{"compound": "nickel(111)/zirconium diselenide monolayer", "method": "ML-r2SCAN+rVV10 with HSE06 band edges", "remark": "this method failed a lab check", "electron barrier height [eV]": 0.30}